These calculated values have been blurred a little, so none is exact.

Density functional theory with approximate HSE06 hybrid DFT puts the (0/−) level's depth below the conduction band minimum for a B substitutional on Si paired with a B substitutional on Si in quartz (SiO2) (P3221) (remark: the host may rearrange around B_Si–B_Si(0)) at about 3.92 eV.
Estimated segregation energy relative to bulk germanium for tin replacing germanium or silicon at the interface between the Ge layer and the Si0.25Ge0.75(001) substrate (1.59 x 10^14 cm^-2) (remark: the alloy is an ordered stand-in) (approximate r2SCAN meta-GGA): about -0.02 eV.
Density functional theory with approximate r2SCAN meta-GGA puts the (0/−) level relative to the valence band maximum for Ti on Al's site in α-Al2O3 (R-3c) at about 5.58 eV.
When H in an interstitial position paired with O in an interstitial position in beta-Si3N4 is treated with approximate r2SCAN meta-GGA, the metastable (2−/3−) level relative to the valence band maximum is about 3.93 eV.
The entry for Ru interstitial migration in bulk 2H-WSe2 (net charge 0, unpaired electrons: 2) records the approximate HSE06 hybrid DFT 2D migration barrier in the (0 0 1) plane as 0.9 eV.
In approximate HSE06 hybrid DFT, the 3D migration barrier associated with Zr interstitial migration in zincblende BN (net charge +4) (remark: In r2SCAN a form with the displaced host atom further from the guest, or the host further rearranged, lies up to 0.6 eV below the lowest compact form) is 4.02 eV.
Checked the approximate r2SCAN+rVV10 work of separation for β-Mo2N(001) grown on cubic CoO(100) (remark: this method failed a lab check: work of separation) and got about 3.6 J m-2.
Checked the approximate r2SCAN with HSE06 band edges Schottky barrier Φ_n for Re2P on 4H-SiC(000-1) (remark: this method failed its lab check) and got 1.80 eV.
